amorphous Al/Ti-doped HfO2 (11 cation % Al and 7 cation % Ti)
functional: ML-r2SCAN with HSE06's shift
remark: a learned potential made the glass; this method failed a lab check
estimated optical band gap (Tauc): 4.47 eV

amorphous Sc83Ge9La8 oxide
functional: ML-r²SCAN
remark: a learned potential made the glass
energy of formation (E_form): -3.37 eV per atom

PdSi3/a-ZrO2 interface, interfacial oxygen 7 nm⁻²
functional: ML-r²SCAN
remark: a learned potential made the glass; this method failed a lab check
EWF: 3.93 eV

tetragonal Pd48Zn14Al7TaZr2 (I4/mmm)
functional: ML-r²SCAN
plasma frequency: 3.24 eV

monoclinic LaC2AtO6 (C2/c), (110) slab
functional: ML-r²SCAN
specific surface energy: 0.34 J/m²

trigonal Sc2CF2 (P-3m1), C self-interstitial
functional: ML-r2SCAN+rVV10 with HSE06 band edges
remark: further charges may be stable
charge-state transition level (0/+) referenced to the VBM: 1.05 eV

tetragonal Co2YB2C (I4/mmm)
functional: ML-r²SCAN
elastic shear modulus: 83 GPa

tetragonal CuGa4Sr4Ba (P4/mbm)
functional: ML-r²SCAN
estimated bandgap: 0.00 eV

CdxMg1−xTe (x = 0.875)/Hg0.375Cd0.625S0.25Te0.75 heterojunction, pseudomorphic on CdTe(110)
functional: ML-HSE06+SOC
remark: this method failed a lab check
conduction-band offset (Hg0.375Cd0.625S0.25Te0.75 minus Cd0.875Mg0.125Te): -0.90 eV

V(110)/Hf-terminated orthorhombic perovskite-type SrHfO3(010)
functional: ML-r2SCAN+rVV10 with HSE06 band edges
n-SBH: 1.66 eV

cubic Sc (scandium) (Fm-3m), dilute Ta impurity
functional: ML-r²SCAN
dissolution energy from the elemental solute: 0.81 eV

tetragonal InSbS4 (I-4), (110) slab
functional: an ML model of the study of adsorption in HSE06 (starting from r2SCAN's structures)
HCOO adsorption energy (HSE06): -0.18 eV

La2Pt7In12 (P-6), (21-31) surface
functional: ML-r2SCAN+rVV10
E_vac − EF: 4.10 eV

monoclinic ZnAg2SiO4 (Pc), Li atom occupying a Zn lattice site, under the most favorable growth conditions for the defect
functional: ML-r2SCAN with HSE06 band edges
remark: further charges may be stable
defect formation energy at mid-gap: 0.69 eV

amorphous Si18Ge15Te67
functional: ML-r²SCAN
remark: a learned potential made the glass
dielectric constant κ (static): 16.0

cubic Ba12GeSb2Te10S3 (P-43m), diffusion of interstitial S, path: the easiest
functional: ML-HSE06 on a learned potential's paths
barrier height for migration: 0.78 eV